Calculated results with some random noise added

Calculations on the La_Zr–Y_Zr center in ZrHfO4 [Pc, #7] (chemically ordered alloy) with approximate HSE yield a charge-state transition level (0/2-) referenced to the VBM of 0.97 eV.
With approximate HSE, we obtain for the Bi_Ge–V_Ge center in diamond-cubic Ge [Fd-3m, #227] a charge-state transition level (0/-) referenced to the VBM of 0.15 eV.
Calculations on the La_Zr–Ti_Zr center in baddeleyite (ZrO2) with approximate HSE yield a charge-state transition level (-/2-) referenced to the VBM of 3.9 eV.
Calculations on V_Si in diamond cubic Si with approximate HSE yield a charge-state transition level (2+/+) referenced to the VBM of -0.68 eV.